Surrogate-model predictions for possibly hypothetical materials (not calculations):

Crystal	Symmetry	Case	Theory	Remark	Result
triclinic YPSe3	#2	yttrium vacancy, optimal growth conditions for forming the defect	ML-r2SCAN+rVV10 with HSE06 band edges	further charges may be stable	formation energy with the Fermi level at midgap 1.6 eV
Ga2ThI6	P21/c	Te on I's site	an ML model of the study of a defect (r2SCAN+rVV10, against HSE06's band edges, with one trapped carrier's self-interaction removed)	further charges may be stable	energy of formation of the defect with the Fermi energy at the gap centre, in the growth limit that favours it 0.5 eV
rhombohedral ordered Mg0.5Cd0.5Te	#160	substitutional molybdenum impurity at the magnesium site, optimal growth conditions for forming the defect	ML-r2SCAN+rVV10 with HSE06 band edges	further charges may be stable	formation energy with the Fermi level at midgap 2.3 eV
cubic NaPrSe2	#227	substitutional arsenic impurity at the selenium site, optimal growth conditions for forming the defect	ML-r2SCAN+rVV10 with HSE06 band edges	further charges may be stable	formation energy with the Fermi level at midgap 1.2 eV
BiMgVO5	P21/c	Bi on Mg's site, in the growth that favours it most	ML-r2SCAN with HSE06 band edges	further charges may be stable	formation energy with the Fermi level at midgap 0.2 eV
monoclinic AgIn2SbTe2	#8	tellurium vacancy, optimal growth conditions for forming the defect	ML-r2SCAN with HSE06 band edges	further charges may be stable	formation energy with the Fermi level at midgap 1.6 eV
orthorhombic CaCo2S4	#62	substitutional potassium impurity at the calcium site, optimal growth conditions for forming the defect	ML-r2SCAN with HSE06 band edges	further charges may be stable	formation energy with the Fermi level at midgap 0.6 eV
SiC	P63mc	Se on Si's site	an ML model of the study of a defect (r2SCAN, against HSE06's band edges)	further charges may be stable	energy of formation of the defect with the Fermi energy at the gap centre, in the growth limit that favours it 5.3 eV
russellite Bi2WO6	-	hydrogen interstitial	an ML model of the study of a defect (r2SCAN, against HSE06's band edges)	further charges may be stable	energy of formation of the defect with the Fermi energy at the gap centre, in the growth limit that favours it -0.1 eV
orthorhombic CaMgSi	#62	silicon interstitial, optimal growth conditions for forming the defect	ML-r2SCAN with HSE06 band edges	further charges may be stable	formation energy with the Fermi level at midgap 2.5 eV
Ba5SrO6	C2/m	interstitial H	an ML model of the study of a defect (r2SCAN, against HSE06's band edges, with one trapped carrier's self-interaction removed)	further charges may be stable	energy of formation of the defect with the Fermi energy at the gap centre, in the growth limit that favours it 0.4 eV
trigonal AlGeO3	#162	substitutional sulfur impurity at the oxygen site, optimal growth conditions for forming the defect	ML-r2SCAN with HSE06 band edges	further charges may be stable	formation energy with the Fermi level at midgap 1.9 eV
Sr2CoTaO6	Fm-3m	Mo on Ta's site, in the growth that favours it most	ML-r2SCAN with HSE06 band edges	further charges may be stable	formation energy with the Fermi level at midgap 0.0 eV
orthorhombic Sr2SiO4	#33	strontium interstitial, optimal growth conditions for forming the defect	ML-r2SCAN with HSE06 band edges	further charges may be stable	formation energy with the Fermi level at midgap 2.2 eV
tetragonal ordered Al0.5In0.25Ga0.25As0.5P0.5	#139	substitutional silicon impurity at the arsenic site, optimal growth conditions for forming the defect	ML-r2SCAN with HSE06 band edges	further charges may be stable	formation energy with the Fermi level at midgap 0.9 eV
cubic ordered Ga0.875Al0.125Sb	#216	substitutional vanadium impurity at the gallium site, optimal growth conditions for forming the defect	ML-r2SCAN+rVV10 with HSE06 band edges	further charges may be stable	formation energy with the Fermi level at midgap 1.4 eV
monoclinic K3DyAs2S8	#15	radium interstitial	an ML model of the study of a defect (r2SCAN+rVV10, against HSE06's band edges)	further charges may be stable	energy of formation of the defect with the Fermi energy at the gap centre, in the growth limit that favours it 2.8 eV
orthorhombic CdBeS2	#33	sulfur vacancy, optimal growth conditions for forming the defect	ML-r2SCAN with HSE06 band edges	further charges may be stable	formation energy with the Fermi level at midgap 1.7 eV
monoclinic Lu2Se2O9	#14	selenium-on-lutetium antisite defect, optimal growth conditions for forming the defect	ML-r2SCAN with HSE06 band edges	further charges may be stable	formation energy with the Fermi level at midgap 1.7 eV
monoclinic CaGa2Si2O8	#15	oxygen vacancy, optimal growth conditions for forming the defect	ML-r2SCAN with HSE06 band edges	further charges may be stable	formation energy with the Fermi level at midgap 1.2 eV
tetragonal ordered Mg0.8Cd0.2Se	#119	cadmium-on-magnesium antisite defect, optimal growth conditions for forming the defect	ML-r2SCAN with HSE06 band edges	further charges may be stable	formation energy with the Fermi level at midgap 0.0 eV
tetragonal Zn4BeS5	#119	chlorine interstitial, optimal growth conditions for forming the defect	ML-r2SCAN with HSE06 band edges	further charges may be stable	formation energy with the Fermi level at midgap 3.6 eV
rhombohedral MgS	#160	substitutional selenium impurity at the sulfur site, optimal growth conditions for forming the defect	ML-r2SCAN with HSE06 band edges	further charges may be stable	formation energy with the Fermi level at midgap 0.2 eV
monoclinic K3VO3S	#11	substitutional silicon impurity at the vanadium site, optimal growth conditions for forming the defect	ML-r2SCAN with HSE06 band edges	further charges may be stable	formation energy with the Fermi level at midgap 0.7 eV